Estimated by a model fitted to DFT

{"formula": "theta-Al2O3", "case": "Ca_Al-N_O pair", "xc": "ML-estimated HSE06", "complex binding energy, Ca_Al(+1) + N_O(+3) → Ca_Al–N_O(+4) [eV]": 2.24}